{"compound": "NiFe2O6", "space_group": "P-31m", "method": "ML-r2SCAN+U", "transport spin polarisation [%]": 100}
{"compound": "VZn₂Pd₉", "space_group": "P4/mmm", "method": "ML-DFT (r2SCAN)", "transport spin polarisation [%]": -4}
{"compound": "VCrIrAl", "space_group": "F-43m", "method": "ML-DFT (r2SCAN)", "transport spin polarisation [%]": -88}
{"compound": "Zr₂Co₃Zn", "space_group": "R-3m", "method": "ML-DFT (r2SCAN)", "transport spin polarisation [%]": 33}
{"compound": "SrIrO₃", "space_group": "Pnma", "method": "ML-DFT (r2SCAN)", "transport spin polarisation [%]": -98}
{"compound": "Pd₇Ni₅P₄", "space_group": "P1", "method": "ML-DFT (r2SCAN)", "transport spin polarisation [%]": 15}
{"compound": "Sr₃YCr₂O₈", "space_group": "C2/m", "method": "ML-r2SCAN+U", "transport spin polarisation [%]": 98}
{"compound": "Cr2Fe3Si", "space_group": "P63/mmc", "method": "ML-DFT (r2SCAN)", "transport spin polarisation [%]": 19}
{"compound": "Ag₃IrF₈", "space_group": "C2", "method": "ML-DFT (r2SCAN)", "transport spin polarisation [%]": -94}
{"compound": "Ta₆Cr₂Ir₅Os₆Rh₅", "space_group": "Cm", "method": "ML-DFT (r2SCAN)", "transport spin polarisation [%]": -5}
{"compound": "Ti₃Al₂Fe₇B₃Ru₃", "space_group": "R3m", "method": "ML-DFT (r2SCAN)", "transport spin polarisation [%]": 17}
{"compound": "Ni3Rh3Ir2", "space_group": "Pmmm", "method": "ML-DFT (r2SCAN)", "transport spin polarisation [%]": -13}
{"compound": "La2NiMoN3", "space_group": "P21/c", "method": "ML-DFT (r2SCAN)", "transport spin polarisation [%]": 1}
{"compound": "Fe₄CoNi₃B₄", "space_group": "Cmcm", "method": "ML-DFT (r2SCAN)", "transport spin polarisation [%]": 52}
{"compound": "BaLa₃Ni", "space_group": "C2/m", "method": "ML-DFT (r2SCAN)", "transport spin polarisation [%]": 4}
{"compound": "CoNi₂CuN", "space_group": "P-6m2", "method": "ML-DFT (r2SCAN)", "transport spin polarisation [%]": 17}
{"compound": "Ir3Pd4Fe", "space_group": "C2/m", "method": "ML-DFT (r2SCAN)", "transport spin polarisation [%]": 5}
{"compound": "Pr₂Nb₂CuGe₅", "space_group": "P4/mmm", "method": "ML-DFT (r2SCAN)", "remark": "4f moments left out", "transport spin polarisation [%]": 3}
{"compound": "Ba₂SrCa₂₄Cu₇", "space_group": "P4/mmm", "method": "ML-DFT (r2SCAN)", "transport spin polarisation [%]": -3}
{"compound": "Sr₂TiCo₃", "space_group": "R-3m", "method": "ML-DFT (r2SCAN)", "transport spin polarisation [%]": 32}
{"compound": "TaCo₆In", "space_group": "P4/mmm", "method": "ML-DFT (r2SCAN)", "transport spin polarisation [%]": 33}
{"compound": "TiCuCo₂", "space_group": "P4/mmm", "method": "ML-DFT (r2SCAN)", "transport spin polarisation [%]": -30}
{"compound": "CaCo9Si2", "space_group": "Amm2", "method": "ML-DFT (r2SCAN)", "transport spin polarisation [%]": 72}
{"compound": "NiPt₂Pd", "space_group": "R-3m", "method": "ML-DFT (r2SCAN)", "transport spin polarisation [%]": -2}